Formula  Method  Remark  Work of separation [J/m2]
R-3c AlF3(10-14) on Pnma Sr3SiO(100)  ML-r2SCAN+rVV10  this method failed a lab check  1.35
CaCrO$_{4}$(100) on a Lu$_{2}$O$_{3}$(100) substrate  ML-r2SCAN+rVV10  this method failed a lab check  1.27
Pt(111) on a CaAg(010) substrate  ML-r2SCAN+rVV10  this method failed a lab check  3.08
Mo$_{2}$C(111) on a BaB$_{2}$Se$_{6}$(001) substrate  ML-r2SCAN+rVV10  this method failed a lab check  2.25
ScSe(100) on a Pt(110) substrate, lattice match 4  ML-r2SCAN+rVV10  this method failed a lab check  3.54
trigonal SiO$_{2}$(01$\bar{1}$1) on a Te$_{2}$O$_{5}$(001) substrate  ML-r2SCAN+rVV10  this method failed a lab check  1.98
hexagonal C(0001) on a tetragonal BaTiO$_{3}$(110) substrate  ML-r2SCAN+rVV10  this method failed a lab check  0.30
BaTe$_{2}$(101) on an Au(100) substrate  ML-r2SCAN+rVV10  this method failed a lab check  1.33
NaCl(110) on a PdTe(10$\bar{1}$0) substrate  ML-r2SCAN+rVV10  this method failed a lab check  0.30
TiN(100) on an OsP$_{2}$(010) substrate  ML-r2SCAN+rVV10  this method failed a lab check  1.33
ZnGeO$_{3}$(0001) on a Zn$_{2}$SnO$_{4}$(011) [spinel (111)] substrate, lattice match 2  ML-r2SCAN+rVV10  this method failed a lab check  1.43
Im-3m Mo(110) on Fm-3m LaSe(100)  ML-r2SCAN+rVV10  this method failed a lab check  2.08
Pm-3m NiAl(110) on R-3m SnSb2Te4(0001)  ML-r2SCAN+rVV10  this method failed a lab check  0.76
P21/c TaON(11-1) on P3221 SiO2(10-11), fit 2  ML-r2SCAN+rVV10  this method failed a lab check  3.00
ZnSe(111)A on a CuInS$_{2}$(101) substrate  ML-r2SCAN+rVV10  this method failed a lab check  0.97
Pnma GdAlO3(001) on R-3m NaRhO2(10-14)  ML-r2SCAN+rVV10  this method failed a lab check  1.62